Estimated by a model fitted to DFT

ML-r²SCAN+rVV10 gives AuSn4(001)/copper scandium oxide (10-10) (remark: this method failed a lab check: work of separation) a work of separation of 0.59 J/m^2. ML-r²SCAN+rVV10 predicts that I4/m Nb5Se4(100) on P21/m Ta2Se3(10-1) has a work of separation of 0.61 J/m^2. ML-r²SCAN+rVV10 gives an indium(101) coating on olivine-type beryllium aluminate (100) (remark: this method failed a lab check: a work of adhesion's change between two substrates) a work of separation of 1.12 J/m^2. ML-r²SCAN+rVV10 predicts that thorium monotelluride (110)/antimony(01-15) has a work of separation of 1.34 J/m^2. ML-r²SCAN+rVV10 gives an AgMg(110) coating on Ca-terminated orthorhombic perovskite-type calcium titanate (010) (remark: this method failed a lab check: a work of adhesion's change between two substrates) a work of separation of 0.95 J/m^2. ML-r²SCAN+rVV10 predicts that CuAl(10-1)/dirhodium phosphide (100) has a work of separation of 4.93 J/m^2. ML-r²SCAN+rVV10 predicts that thulium(0001)/iridium monosilicide (101) has a work of separation of 4.02 J/m^2. ML-r²SCAN+rVV10 predicts that hafnium dihydride (101)/bismuth oxyiodide (001) (remark: this method failed a lab check: work of separation) has a work of separation of 0.44 J/m^2. ML-r²SCAN+rVV10 gives titanium trialuminide (001)/TiRu(110) a work of separation of 4.08 J/m^2. ML-r²SCAN+rVV10 predicts that copper(111)/SrMg2As2(0001) (remark: this method failed a lab check: work of separation) has a work of separation of 1.41 J/m^2. ML-r²SCAN+rVV10 gives cubic carbon(111)/gallium antimonide (110) a work of separation of 2.61 J/m^2. ML-r²SCAN+rVV10 gives Ru2B3(10-10)/HgIn(11-20) a work of separation of 2.02 J/m^2. ML-r²SCAN+rVV10 gives Pm-3m HfIr3(110) on F-43m ZnSe(110) (remark: this method failed a lab check: work of separation) a work of separation of 2.52 J/m^2. ML-r²SCAN+rVV10 gives Fd-3m MgRh2O4(100) on P3121 Te(10-10) a work of separation of 1.6 J/m^2. ML-r²SCAN+rVV10 predicts that VTc(100)/magnesium scandium sulfide (100) (remark: this method failed a lab check: work of separation) has a work of separation of 1.91 J/m^2. ML-r²SCAN+rVV10 gives thorium mononitride (100)/silicon disulfide (110) (remark: this method failed a lab check: work of separation) a work of separation of 0.64 J/m^2. ML-r²SCAN+rVV10 predicts that zirconium nitride (100)/CdZnTe2(100) [zincblende (110)] (remark: this method failed a lab check: work of separation) has a work of separation of 0.83 J/m^2. ML-r²SCAN+rVV10 predicts that zirconium silicon sulfide (001)/sodium iodide (100) (remark: this method failed a lab check: work of separation) has a work of separation of 0.22 J/m^2. ML-r²SCAN+rVV10 gives YAg(100)/zinc fluoride (100) (remark: this method failed a lab check: work of separation) a work of separation of 3.09 J/m^2. ML-r²SCAN+rVV10 predicts that Bi3Se4(0001)/Cu2CdGeTe4(110) (remark: this method failed a lab check: work of separation) has a work of separation of 0.38 J/m^2. ML-r²SCAN+rVV10 gives copper niobium sulfide (110)/sodium chloride (100) a work of separation of 0.4 J/m^2. ML-r²SCAN+rVV10 gives sodium(111)/titanium nitride (100) a work of separation of 0.51 J/m^2. ML-r²SCAN+rVV10 gives Pm-3m RuAl(100) on Pnma SrZnO2(001) (remark: this method failed a lab check: work of separation) a work of separation of 2.26 J/m^2. ML-r²SCAN+rVV10 gives P21/m ZrTe3(10-1) on F-43m BeTe(110) (remark: this method failed a lab check: work of separation) a work of separation of 0.41 J/m^2. ML-r²SCAN+rVV10 predicts that neodymium monotelluride (100)/silica(110) [I-42d] (remark: this method failed a lab check: work of separation) has a work of separation of 1.6 J/m^2. ML-r²SCAN+rVV10 gives fcc cobalt(111)/magnesium antimonide (01-11) (remark: this method failed a lab check: work of separation) a work of separation of 1.74 J/m^2. ML-r²SCAN+rVV10 gives palladium(100)/Hf2Ge(211) a work of separation of 4.85 J/m^2. ML-r²SCAN+rVV10 gives magnesium diboride (10-11)/Y5Si3(0001) a work of separation of 2.69 J/m^2. ML-r²SCAN+rVV10 gives a lanthanum(001) coating on fluorite-type nickel disilicide (110) (remark: this method has passed no lab check, and failed one on pairs that react) a work of separation of 2.75 J/m^2. ML-r²SCAN+rVV10 gives Co2AlSi2(11-20)/HfRu(110) a work of separation of 4.37 J/m^2. ML-r²SCAN+rVV10 predicts that V3Sn(100)/LaPt2(100) has a work of separation of 3.19 J/m^2. ML-r²SCAN+rVV10 gives BaAgSb(10-10)/CsCuO(100) a work of separation of 0.68 J/m^2.